Machine-learned estimates follow: all values approximate what the named method would give, and none is a calculation or measurement. Some random noise has been added.

We report the ML-r2SCAN bulk-to-interface segregation energy for the BaGe (relaxed from COD 2311050)/Si(001) heterointerface hosting one Al atom in an interstitial position (remark: an idealized interface) as about -1.9 eV.
For Co occupying one W site next to Mo at an interstitial site in bulk 2H-WSe2, ML-HSE06 gives the binding energy (drop in energy from two distant neutral defects to one neutral pair) as 3.9 eV.
We report the ML-HSE06 defect-pair binding energy for the nearest-neighbour pair of one Nb atom in an interstitial position and O on the P sublattice in zinc-blende GaP (remark: all defects neutral) as about 1.5 eV.
For a system consisting of substitutional Ga on the Si site and one S atom in place of a host Ge atom in adjacent positions in the SiGe lattice, the ML-HSE06 association energy (energy released on pairing, with all species neutral) is 1.9 eV.
Based on ML-HSE06, the defect-defect binding energy for a pair of adjacent defects in β-Si3N4 comprising C substituting for N and the Ag_i defect (remark: all defects neutral) is estimated at 4.62 eV.
At the ML-r2SCAN+rVV10 level, the work of separation (relaxed, with the impurity staying on whichever surface gives the lower energy) for an overlayer of CuZn(110) on wurtzite-type GaN(10-10) with B impurities at 1.4e15 cm⁻² at the buried interface (remark: this method failed its lab check) is about 2.3 J/m².
According to ML-r2SCAN, the relaxed separation work (lower of the values for leaving the impurity on the film or on the substrate) for Al(001) in contact with rock salt-type LiF(001) across an interface containing 9.9e14 F atoms per square centimetre (remark: not checked against measurements) equals about 0.4 J/m².
Note that the ML-r2SCAN separation energy per unit area (after relaxation, impurity kept on the side that minimizes the energy) for CuAu(101) in contact with YB6(111) (calcium hexaboride structure) across an interface containing B at a dose of 7.8e14 cm^-2 (remark: not checked against measurements) is 1.5 J/m2.
Q: What is the ML-HSE06 pair stabilization energy (energy saved by combining two neutral defects into a neutral complex) for Ag substituting for Si directly beside the S-on-C substitution in SiC (P63mc)? A: 4.0 eV.
Within the ML-HSE06 approximation, the binding energy (separated minus paired, all defects neutral) for substitutional Se and one Ru atom in an interstitial position on neighbouring sites in silicon takes the value 0.97 eV.
When Pb(001) bonded to Al-ended Ti2AlN(0001) (211 MAX structure) with 4.2 C atoms per square nanometre in between (remark: not checked against measurements) is treated with ML-r2SCAN, the relaxed adhesion energy (work per area to split the interface, minimized over which surface keeps the impurity) is about 0.53 J/m².
Here the interface segregation energy for one Mn atom in an interstitial position at the interface between VGe2 (CrSi2 type) and Si(111) (remark: an idealized interface) is given by ML-r2SCAN as -2.3 eV.
Q: What is the ML-HSE06 pair binding energy (neutral charge states, negative if unbound) for an adsorbed B atom as a nearest neighbour of an extra W atom on the monolayer in monolayer WS2? A: about 2.97 eV.
